Predictions of a model fitted to DFT for known or invented materials (not calculations).

1. CrSb(0001)/In2O3(100) contact: ML-r2SCAN+rVV10 with HSE06 band edges (remark: this method failed a lab check) hole barrier 3.02 eV
2. tetragonal YSi2(001)/MgPSe3(0001) contact: ML-r2SCAN+rVV10 with HSE06 band edges (remark: this method failed a lab check) hole barrier 2.00 eV
3. Sn(110)/BaO(100) contact: ML-r2SCAN+rVV10 with HSE06 band edges (remark: this method failed a lab check) hole barrier 2.30 eV
4. Fe(110)/rhombohedral Ga2O3(0001) contact: ML-r2SCAN+rVV10 with HSE06 band edges (remark: this method failed a lab check) hole barrier 3.54 eV
5. Ag3Sn(001)/SrTiN2(001) contact: ML-r2SCAN+rVV10 with HSE06 band edges (remark: this method failed a lab check) hole barrier 1.08 eV
6. Ti(10-10)/K2Te(111) contact: ML-r2SCAN+rVV10 with HSE06 band edges (remark: this method failed a lab check) hole barrier 2.79 eV
7. Im-3m Mo(111) on P21/c As2S3(010): ML-r2SCAN+rVV10 with HSE06 band edges (remark: this method failed a lab check) hole barrier 1.22 eV
8. YP(100)/MgSb2O6(100) contact, coincidence cell 2: ML-r2SCAN+rVV10 with HSE06 band edges (remark: this method failed a lab check) hole barrier 3.33 eV
9. Au(110)/AgLaOS(102) contact: ML-r2SCAN+rVV10 with HSE06 band edges (remark: this method failed a lab check) hole barrier 1.01 eV
10. Cu2GeTe3(010)/PtGeSe(010) contact: ML-r2SCAN+rVV10 with HSE06 band edges (remark: this method failed a lab check) hole barrier 0.65 eV
11. Dy(0001)/SrSe(100) contact: ML-r2SCAN+rVV10 with HSE06 band edges (remark: this method failed a lab check; 4f levels left out) hole barrier 2.80 eV
12. cubic TaN(100)/LaCrO3(001) contact: ML-r2SCAN+rVV10 with HSE06 band edges (remark: this method failed a lab check) hole barrier 2.92 eV
13. CuTe(001)/OsSi(100) contact: ML-r2SCAN+rVV10 with HSE06 band edges (remark: this method failed a lab check) hole barrier 0.13 eV
14. In(001)/Bi2Se3O10(100) contact: ML-r2SCAN+rVV10 with HSE06 band edges (remark: this method failed a lab check) hole barrier 3.87 eV
15. Pm-3m RuAl(110) on P63/mmc BaAgP(10-10): ML-r2SCAN+rVV10 with HSE06 band edges (remark: this method failed a lab check) hole barrier 0.11 eV
16. ErSb(100)/Sr3Sn2O7(100) contact: ML-r2SCAN+rVV10 with HSE06 band edges (remark: this method failed a lab check; 4f levels left out) hole barrier 3.93 eV